ML-r²SCAN gives SnGe(0 0 1) surface in P21/m a surface energy of 0.75 J/m².

ML-r²SCAN+rVV10 predicts that BaSb2Te4(1 0 1) surface in Pnma has an ionization potential of 4.89 eV.

ML-r²SCAN gives Sc3FeSrS7 in P63 an energy of formation of -1.84 eV per atom.

ML-r²SCAN predicts that SiO2 with an AlLa overlayer (remark: a learned potential made the glass; this method failed a lab check) has an effective work function of 3.09 eV.

ML-r²SCAN+rVV10 with HSE06 band edges gives a hexagonal PdTe (10-10) contact to NaBO2 (10-10) (P63/mmc) (remark: this method failed a lab check) an electron barrier of 4.13 eV.

ML-r²SCAN gives Ag3Cu2Si3 in Cmcm a plasma frequency of 4.69 eV.

ML-r²SCAN+U, with HSE06's ε∞ predicts that Mg2FeGaAl2O8 in C2221 has a static permittivity of 10.0.

ML-r²SCAN gives SiBPOx glass (Si:B:P = 70:16:14) (remark: a learned potential made the glass) a static dielectric constant of 3.86.

ML-HSE predicts that C14H12ClNO3 in P-1 has an energy of formation of -0.20 eV per atom.

an ML model of the study of adsorption in HSE06+D4 (starting from r²SCAN's structures) predicts that Al7V24BO72(1 0 -2) surface in P-1 has an adsorption energy of OH by HSE06+D4 of 1.54 eV.

ML-r²SCAN+rVV10 predicts that NaGaSe2 in I-42d has an estimated band gap of 2.38 eV.

ML-r²SCAN gives a MgRh/GaN (000-1) Schottky junction an interface energy of 1.50 J/m².

ML-r²SCAN+rVV10 gives C10H12N2O6S2 in P21/c an estimated band gap of 3.04 eV.

ML-r²SCAN+rVV10 with HSE06 band edges predicts that ML BiOBr in contact with Cu (111) (remark: this method failed a lab check) has an electron barrier of -0.41 eV.

ML-r²SCAN+rVV10 with HSE06 band edges gives orthorhombic perovskite-structured LaInO3 (001) covered by Pt (111) an electron barrier of 2.18 eV.

ML-GGA-PBEsol gives the (100) surface of CaSiO3 in C2/m an ionization potential of 6.57 eV.

ML-r²SCAN gives La2Pt3Si5 in P21 a plasma frequency of 2.53 eV.

ML-r²SCAN predicts that a dilute Y solute in gold has a heat of solution from its element of -2.72 eV.

ML-r²SCAN predicts that Zn2Al3Bi3Te2 in C2 has an electronic permittivity by r2SCAN of 11.6.

ML-r²SCAN predicts that Ba14La7ZrSb7O44 in C2/m has a bulk modulus of 123 GPa.

ML-r²SCAN gives lithium zinc niobate in P4322 a mean lattice thermal conductivity with one isotope of each element at 300 K by the Boltzmann equation in r2SCAN of 4.7 W/(m K).

ML-RPBE predicts that the (0001) surface of BaGaGe in P3m1 has a surface energy of 0.56 J/m².

ML-r²SCAN+rVV10 predicts that scheelite-structured PbWO4 (001) covered by Zn (0001) (remark: this method failed a lab check) has a work of separation of 0.40 J/m².

ML-r²SCAN gives Te in Al at 600 K a free energy of segregation to grain boundaries of -1.08 eV.